A fitted model's guesses for materials that may not exist:

ML-DFT-r2SCAN gives a neutral Ga vacancy defect (Vac_Ga) in MgRe2Ga (space group P4/mmm) (Ga-rich) a ΔE_f of 1.76 eV.
ML-DFT-r2SCAN predicts that a neutral Fe vacancy defect (Vac_Fe) in FeRhPtZn (space group I-4m2) (Fe-rich) has a ΔE_f of 1.40 eV.
ML-r2SCAN+U predicts that a neutral Ru vacancy in Sb2OsRu2O9 (space group P-62m) (Ru-rich) has a ΔE_f of 2.68 eV.
ML-r2SCAN+rVV10 gives a neutral Cl vacancy defect (Vac_Cl) in CsHgCl2 (space group I4/mmm) (Cl-rich) a ΔE_f of 2.37 eV.